Provenance: each value below was estimated by a machine-learned model emulating the named method, and none was calculated or measured. Some random noise has been added.

Modelling Ga incorporated on the Ge sublattice paired with S incorporated on the Si sublattice (GaGe–SSi) in zinc blende SiGe (an ordered alloy) with estimated HSE06, one finds that the pairing energy (positive = bound) for neutral defects is 1.9 eV.
The work of separation obtained with estimated r2SCAN+rVV10 for the Pb(001)/WSi₂(110) (molybdenum disilicide structure) stack with 9.2e14 boron atoms per square centimetre between the layers (remark: this method has passed no lab check, and failed one on pairs that react) is 1.28 J m⁻².
As for a Cl–Mo defect pair (ClO–MoAl) in alpha-aluminum oxide (R$\bar{3}$c, #167), the pair binding energy (neutral defects, positive = bound) with estimated HSE06 comes out at about 1.0 eV.
The value we adopt for the estimated r2SCAN film-substrate work of separation (including relaxation, with the impurity remaining on the surface where it is more stable) of the Pb(111)/La₂SiO₅(100) (X1 oxyorthosilicate structure) boundary decorated with 5.7 atoms of oxygen per square nanometre (remark: not checked against measurements) is 0.78 J m⁻².
For a monovacancy with two Se and one Bi substituted in its first shell in diamond cubic Si (Fd-3m) (remark: all defects neutral), estimated HSE06 gives the overall binding energy as about 7.3 eV.
Note that the estimated HSE06 binding energy (positive if bound) for neutral pair from neutral constituents for a B_Si-N_Ge pair in zinc-blende Si0.5Ge0.5 (alloy with ordered site occupancy) is 1.1 eV.
If you need the film-substrate work of separation (including relaxation, with the impurity remaining on the surface where it is more stable) for the Sb(0001)/LaOBr(001) (matlockite structure) stack with phosphorus at a coverage of 0.56 ML between the layers (remark: not checked against measurements), estimated r2SCAN gives about 0.2 J m⁻².
Estimated r2SCAN+rVV10 | W(110) on SiO₂(0001) (quartz structure) with 7.3e14 atoms/cm² of chlorine trapped beneath the film (remark: this method failed a lab check: a work of adhesion's change between two substrates) | relaxed adhesion energy (work per area to split the interface, minimized over which surface keeps the impurity) | about 0.3 J m⁻²
In this work, the binding energy E_b (neutral defects, energy released on pairing) for a vacancy of F next to interstitial Ni in CaF2 (Fm-3m) at the estimated HSE06 level is 1.8 eV.
Here the E_bind (neutral pair from neutral constituents, energy cost of separating the pair) for Sb on O's site next to interstitial Ni in hexagonal La2O3 (P-3m1) is given by estimated HSE06 as about 3.7 eV.
[estimated r2SCAN+rVV10] The relaxed separation energy per unit area for the interface between Pb(111) and MoSi₂(001) (molybdenum disilicide structure) containing an amount of fluorine equivalent to 1.56 ML (remark: this method has passed no lab check, and failed one on pairs that react) is about 0.8 J m⁻².
For the binding energy (positive if they attract) (between neutral defects) of Sr on Si's site next to W on Ge's site in zinc-blende SiGe (F-43m, an ordered alloy), estimated HSE06 yields 1.97 eV.
